| Compound | Symmetry | Case | Functional | Remark | Result |
|---|---|---|---|---|---|
| orthorhombic CdZn4Te4S | Imm2, orthorhombic | C atom occupying a Te lattice site, in the growth environment that most promotes this defect | ML-r2SCAN+rVV10 with HSE06 band edges | further charges may be stable | formation energy (E_F = E_g/2) 3.4 eV |
| cubic Cd7ZnTe8 | F-43m, cubic | Sn atom occupying a Te lattice site | an ML model of the study of a defect (r2SCAN+rVV10, against HSE06's band edges, with one trapped carrier's self-interaction removed) | further charges may be stable | ΔE_f of the defect at midgap under optimal growth conditions for its formation 1.9 eV |
| rhombohedral GST-124 (GeSb2Te4) | R3m, rhombohedral | B atom occupying a Ge lattice site, in the growth environment that most promotes this defect | ML-r2SCAN+rVV10 with HSE06 band edges | further charges may be stable | formation energy (E_F = E_g/2) 1.7 eV |
| tetragonal Ba2ZrO4 | I4/mmm, tetragonal | Cl atom occupying an O lattice site, in the growth environment that most promotes this defect | ML-r2SCAN with HSE06 band edges | further charges may be stable | formation energy (E_F = E_g/2) -0.1 eV |
| tetragonal BeZnSi2As4 | I-4, tetragonal | Be-on-Si antisite, in the growth environment that most promotes this defect | ML-r2SCAN with HSE06 band edges | further charges may be stable | formation energy (E_F = E_g/2) 0.1 eV |
| Bi2Al4O9 | Pbam | Cl on O's site, in the growth that favours it most | ML-r2SCAN with HSE06 band edges | further charges may be stable | formation energy (E_F = E_g/2) 1.8 eV |
| cubic GaAl3P4 | P-43m, cubic | P-on-Ga antisite, in the growth environment that most promotes this defect | ML-r2SCAN with HSE06 band edges | further charges may be stable | formation energy (E_F = E_g/2) 1.6 eV |
| CsRbPbSnBi2 | P212121 | Cs vacancy, in the growth that favours it most | ML-r2SCAN with HSE06 band edges | further charges may be stable | formation energy (E_F = E_g/2) 0.6 eV |
| rhombohedral GaAl7O12 | R-3, rhombohedral | N atom occupying an O lattice site, in the growth environment that most promotes this defect | ML-r2SCAN with HSE06 band edges | further charges may be stable | formation energy (E_F = E_g/2) 2.5 eV |
| cubic In3AlP4 | P-43m, cubic | Br interstitial defect | an ML model of the study of a defect (r2SCAN, against HSE06's band edges, with one trapped carrier's self-interaction removed) | further charges may be stable | ΔE_f of the defect at midgap under optimal growth conditions for its formation 3.5 eV |
| Bi2Se2S | Pnma | As on S's site, in the growth that favours it most | ML-r2SCAN+rVV10 with HSE06 band edges | further charges may be stable | formation energy (E_F = E_g/2) 0.7 eV |
| Hf2ON2 | P1 | interstitial Na, in the growth that favours it most | ML-r2SCAN with HSE06 band edges | further charges may be stable | formation energy (E_F = E_g/2) 2.3 eV |